# Properties predicted by machine learning for possibly hypothetical materials (not calculations)

Calculations on LiGaV₄O₈ (I4̄, #82) with ML-r²SCAN+U yield an E_f of -2.5 eV/atom.
With ML-DFT-r2SCAN, we obtain for AgHfPt2Al (I-4m2) an E_f of -0.8 eV/atom.